Machine-learning estimates, not calculations

Compound & Functional & Remark & Interfacial work of separation [J/m^2] \\
\hline
cubic V₃Si (111) on trigonal TiSe₂ (0001) & surrogate r²SCAN+rVV10 & - & 2.11 \\
Al (111) bonded to Zr-terminated Zr₂SnC (0001) (211 MAX type) & surrogate r²SCAN+rVV10 & this method has passed no lab check, and failed one on pairs that react & 3.58 \\
cubic NbN (100) on fcc Co (100) & surrogate r²SCAN+rVV10 & - & 2.54 \\
P6/mmm TiB2(10-11) on Fm-3m Ag(111) & surrogate r²SCAN+rVV10 & - & 2.16 \\
orthorhombic AlGaN₂ (010) [wurtzite (10-10)] on monoclinic ZnSiO₃ (110) & surrogate r²SCAN+rVV10 & - & 0.96 \\
hexagonal Tb (0001) on hexagonal LiPd (101̄0) & surrogate r²SCAN+rVV10 & - & 3.34 \\
cubic HfRu (100) on hexagonal Nb₄AlC₃ (0001) & surrogate r²SCAN+rVV10 & - & 5.06 \\
hexagonal Pd₂Si (0001) on cubic GaN (111)B & surrogate r²SCAN+rVV10 & this method failed a lab check: work of separation & 3.05 \\
fcc Pt (111) on orthorhombic BaZnOS (010) & surrogate r²SCAN+rVV10 & this method failed a lab check: work of separation & 1.38 \\
tetragonal Sr₄As₂O (001) on kesterite Cu₂ZnSnS₄ (100) & surrogate r²SCAN+rVV10 & - & 0.89 \\
bcc K (110) on cubic PbS (110) & surrogate r²SCAN+rVV10 & this method failed a lab check: work of separation & 0.78 \\
P4/mmm CuAu(101) on Pm-3m BaSnO3(100) & surrogate r²SCAN+rVV10 & this method failed a lab check: work of separation & 1.47 \\
hexagonal MoN (101̄1) on hexagonal YGa₂ (0001) & surrogate r²SCAN+rVV10 & - & 3.31 \\
trigonal Co₂AlSi₂ (0001) on monoclinic As₂Te₃ (100) & surrogate r²SCAN+rVV10 & this method failed a lab check: work of separation & 0.58 \\
cubic LaPt₂ (111) on delafossite PtCoO₂ (0001) & surrogate r²SCAN+rVV10 & - & 4.95 \\
P42/mnm TaO2(100) on R-3c Zr3O(10-11) & surrogate r²SCAN+rVV10 & - & 2.31 \\
fcc Cu (111) on cubic LaMg₂ (111) & surrogate r²SCAN+rVV10 & - & 2.53 \\
P-3m1 Sc2C(0001) on P63/mmc InSe(0001) & surrogate r²SCAN+rVV10 & this method failed a lab check: work of separation & 1.92 \\
Al3Sc(111) on VSi2(0001) (C40 structure) & surrogate r²SCAN+rVV10 & this method has passed no lab check, and failed one on pairs that react & 2.85 \\
cubic LaRh₂ (110) on cubic ScNiBi (110) & surrogate r²SCAN+rVV10 & this method failed a lab check: work of separation & 2.47 \\
cubic Li₃Sb (100) on cubic Si (111) & surrogate r²SCAN+rVV10 & - & 1.81 \\
cubic PdCu₃ (111) on trigonal MgO₂H₂ (0001) & surrogate r²SCAN+rVV10 & this method failed a lab check: work of separation & 0.49 \\
orthorhombic PtSi (011) on CrB-type TaB (111) & surrogate r²SCAN+rVV10 & - & 3.46 \\
Pt (001) bonded to MoC (101̄1) (tungsten carbide type) & surrogate r²SCAN+rVV10 & this method has passed no lab check, and failed one on pairs that react & 4.87 \\